Estimates for ideal, clean interfaces

{"compound": "LiGaO2(100)–Ga(010) interface", "method": "ML-r2SCAN+rVV10", "remark": "this method failed a lab check: a work of adhesion's change between two substrates", "work of separation [J/m²]": 1.66}